# Estimates from a network trained on simulations (not calculations)

Au2NbTaS4 [P-6m2, No. 187] by ML-r²SCAN => elastic constant C13 66 GPa
MnTlV4Br16 [P-1, No. 2] by ML-r²SCAN+U+rVV10 => lowest Drude plasma frequency 0.18 eV
Cs2AgUBr6 [I4/m, No. 87] by ML-r²SCAN+rVV10 => predicted direct band gap 1.53 eV
Rb3NpO4(O2) [P21/c] by ML-r²SCAN => r²SCAN bandgap excluding SOC 1.06 eV
C4H6PdN6Rb2O4 [P2/c, No. 13] by ML-r²SCAN+rVV10 => Poisson coefficient 0.322
Nb4SiSnC2 [P-6m2] by ML-r²SCAN => universal anisotropy factor AU 0.74
Mg4GaSn [C2/m, No. 12] by ML-r²SCAN => ε2^inter(3 eV) 10.8
CaIrP [I4/mmm, No. 139] by ML-r²SCAN => imaginary part of the dielectric constant at a wavelength of 633 nm 14.3